These calculated values have been blurred a little, so none is exact

monoclinic ZrO2 (space group P21/c), C_O-H_i pair by approximate HSE06 → -1/-3 thermodynamic level (from VBM) 4.82 eV
wurtzite AlN, N vacancy immediately neighbouring one Be atom in place of a host Al atom by approximate HSE06 → 0/-1 ionization level above the VBM 5.11 eV
4H-SiC, As_Si-Ti_Si pair by approximate HSE06 → E(+1/0) − E_VBM 2.25 eV
polar orthorhombic HfO2 (space group Pca21), N on the O site paired with Si substituting for Hf by approximate HSE06 → transition level for +1/-1 relative to the VBM 2.16 eV
rock-salt MgO, nearest-neighbor pair of substitutional N on the O sublattice and a N_O substitution by approximate HSE06 (remark: N_O–N_O(+4) may not be converged) → location of ε(+4/+3) above the valence band edge 0 eV
rhombohedral LaAlO3 (space group R-3c), V_La defect directly beside interstitial H by approximate HSE06 (remark: v_La–H_i(-4) is lower with its parts further apart; at or just beyond a band edge in HSE06) → (-2/-4) level measured from the valence band maximum 5.75 eV
silicon, C interstitial and As on the Si sublattice side by side by approximate HSE06 → thermodynamic +1/0 level above the valence band 0.8 eV
HfSiO4 (space group I41/amd), complex of silicon substituting for hafnium and a hydrogen interstitial by approximate HSE06 → transition level above valence band (+1/-1) 4.15 eV
corundum (Al2O3), substitutional Mg on the Al sublattice beside C substituting for Al by approximate HSE06 → +3/+2 level, VBM-referenced 0.14 eV
zinc-blende InP, S_P-V_P pair by approximate HSE06 (remark: at or just beyond a band edge in HSE06) → E(+4/+2) − E_VBM -0.18 eV
β-Ga2O3, complex of Al on the Ga sublattice and the Ca-on-Ga substitution at nearest-neighbour separation by approximate HSE06 → (0/-1) level measured from the valence band maximum 0.85 eV
cubic BN, Be on B's site next to a vacancy of B by approximate HSE06 (remark: Be_B–v_B can rearrange into a lower defect) → transition level above valence band (-1/-2) 2.55 eV
bixbyite In2O3 (space group Ia-3), one Al atom in place of a host In atom paired with Mg at a site normally held by In at nearest-neighbour distance by approximate HSE06 (remark: the host may rearrange around Al_In–Mg_In(+1); the host may rearrange around Al_In–Mg_In(+2)) → ε(+2/+1) referenced to the valence band edge 0.16 eV
SiGe, ordered as zinc blende (the real alloy is random), nearest-neighbor pair of a F interstitial and substitutional Sb on the Si sublattice by approximate HSE06 (remark: Sb_Si–F_i(+2) can rearrange into a lower defect; at or just beyond a band edge in HSE06) → position of the +2/0 level above the VBM -0.1 eV
wurtzite GaN, Mn on Ga's site next to interstitial F by approximate HSE06 (remark: Mn_Ga–F_i can rearrange into a lower defect) → transition level above valence band (+1/0) 0.47 eV
zinc-blende GaAs, As replacing a Ga atom by approximate HSE06 → transition level above valence band (+2/+1) 0.29 eV
fluorite CaF2, oxygen atom occupying a fluorine site by approximate HSE06 (remark: the host may rearrange around O_F(+1)) → ε(+1/0) − E_V 1.98 eV
cubic Y2O3 (space group Ia-3), vacancy of Y next to interstitial H by approximate HSE06 (remark: the host may rearrange around v_Y–H_i(+2); the host may rearrange around v_Y–H_i(+1)) → ε(+2/+1) referenced to the valence band edge 0.08 eV